Calculated results with some random noise added

{"compound": "HfZrO₄", "space_group": "Pc", "system": "F_O-C_O associate, ordered alloy structure", "method": "approximate HSE06", "transition level ε(−/2−) measured from the VBM [eV]": 5.22}
{"compound": "wurtzite AlN", "space_group": "P63mc", "system": "Hf on Al's site next to Zr on Al's site", "method": "approximate HSE06", "transition level ε(0/−) measured from the VBM [eV]": 5.1}
{"compound": "diamond cubic Si", "space_group": "Fd3̄m", "system": "Zn_Si-Ge_Si associate", "method": "approximate HSE06", "transition level ε(−/2−) measured from the VBM [eV]": 0.75}
{"compound": "α-GaN", "system": "V_Ga-Si_Ga associate", "method": "approximate HSE06", "transition level ε(−/2−) measured from the VBM [eV]": 2.16}
{"compound": "ferroelectric orthorhombic HfO₂", "system": "Oᵢ-Zr_Hf associate", "method": "approximate HSE06", "remark": "the host may rearrange around Zr_Hf–O_i(+2)", "transition level ε(2+/0) measured from the VBM [eV]": 1.12}
{"compound": "sapphire (Al₂O₃)", "system": "N_O", "method": "approximate HSE06", "remark": "N_O(+4) may not be converged", "transition level ε(4+/3+) measured from the VBM [eV]": 0.49}
{"compound": "monoclinic ZrO₂", "system": "V_Zr-Ta_Zr associate", "method": "approximate HSE06", "remark": "the host may rearrange around Ta_Zr–v_Zr(+1); the host may rearrange around Ta_Zr–v_Zr(0)", "transition level ε(+/0) measured from the VBM [eV]": 2.25}
{"compound": "c-In₂O₃", "system": "Oᵢ-Oᵢ associate", "method": "approximate HSE06", "transition level ε(+/0) measured from the VBM [eV]": 1.39}
{"compound": "4H-SiC", "system": "V_C-Mg_Si associate", "method": "approximate HSE06", "transition level ε(0/−) measured from the VBM [eV]": 2.6}
{"compound": "alpha-quartz SiO₂", "system": "C_Si-Al_Si associate", "method": "approximate HSE06", "transition level ε(0/−) measured from the VBM [eV]": 2.06}
{"compound": "β-Ga2O3", "space_group": "C2/m", "system": "Ca on Ga's site next to a vacancy of O", "method": "approximate HSE06", "transition level ε(3+/2+) measured from the VBM [eV]": 0.5}